cubic Ra₂HoSbO₆ [Fm3̄m, no. 225] by ML-r2SCAN+rVV10 → shear modulus 91 GPa
InAlN (In content 18.75%)/In₀.₂₅Al₀.₄₃₇₅Ga₀.₃₁₂₅N grown on Al₀.₆₈₇₅Ga₀.₃₁₂₅N(0001) by ML-HSE06 + spin-orbit coupling (remark: this method failed a lab check) → electron barrier from the first layer into the second -0.53 eV